Rough figures, taken from calculations and perturbed at random

formula  space group  case  theory  binding energy (energy cost of separating the pair) for B_Ge[-1] + H_i[-1] ⇌ (B_Ge-H_i)[-2] [eV]
zinc-blende SiGe  F-43m  B on Ge's site next to interstitial H, an ordered alloy  approximate HSE06  -0.04